Estimates for ideal, clean interfaces

ML-estimated r²SCAN+rVV10 gives the PdSb2(100) (Pa-3)/La(0001) (P63/mmc) interface a work per unit area to separate the interface into two free surfaces of 2.43 J m-2.